Predictions of a model fitted to DFT for possibly hypothetical materials:

With ML-DD-RSH-CAM, we obtain for Dy4Cd3Al3As9 in P-3m1 (remark: 4f levels left out) an estimated electronic band gap of 0.7 eV.
With ML-DFT-HSE06, we obtain for C13H13F3O3S in Cc an estimated electronic band gap of 4.9 eV.
With ML-DFT-HSE06, we obtain for CrPbON in Pmm2, orthorhombic an estimated electronic band gap of 0.0 eV.
With ML-DFT-HSE06, we obtain for Ge3AsO4 in P-3m1, trigonal an estimated electronic band gap of 1.4 eV.
Calculations on Eu3Zn7Sn2HgSb10 in P2_1/m, monoclinic with ML-DFT-HSE06 yield an estimated electronic band gap of 0.0 eV.
With ML-DFT-HSE06, we obtain for BaGe(AsO4)2 in C2/m an estimated electronic band gap of 5.1 eV.
With ML-DD-r²SCANH with spin-orbit coupling, we obtain for cesium potassium selenide (CsKSe2) in Pmc2_1, orthorhombic an estimated electronic band gap of 3.1 eV.
Calculations on KVO3·H2O in Pna2_1, orthorhombic with ML-G0W0 with spin-orbit coupling yield an estimated electronic band gap of 6.1 eV.
Calculations on calcium cerium oxide (CaCe2O4) in Pnma, orthorhombic with ML-GW (G0W0 from HSE06) yield an estimated electronic band gap of 2.6 eV.
With ML-HSE06 with spin-orbit coupling, we obtain for ZrAs2Se in P4mm, tetragonal an estimated electronic band gap of 0.0 eV.
Calculations on PtMnTiO6 in P42nm with ML-DFT-HSE06 yield an estimated electronic band gap of 1.8 eV.
Calculations on Ni40As7Pt in Pca2_1, orthorhombic with ML-DFT-HSE06 yield an estimated electronic band gap of 0.0 eV.
With ML-DFT-HSE06, we obtain for strontium copper silicide (SrCu6Si2) in P4/mmm, tetragonal an estimated electronic band gap of 0.0 eV.
With ML-DFT-HSE06, we obtain for LaPtGeO in P4/nmm an estimated electronic band gap of 0.0 eV.
Calculations on ScSe5 in Cmcm with ML-DFT-HSE06 yield an estimated electronic band gap of 0.0 eV.
Calculations on BaBeSi2S6 in I4/mcm, tetragonal with ML-DFT-HSE06 yield an estimated electronic band gap of 3.9 eV.